| Compound | Symmetry | Method | Result |
|---|---|---|---|
| C₃H₆ClO₃S₂ | C2/c | ML-r2SCAN + spin-orbit coupling | valence-band spin splitting 0.0 meV |
| Pt3Au4 | R-3m | ML-r2SCAN meta-GGA | mean interband ε″ (800–2500 nm) 38 |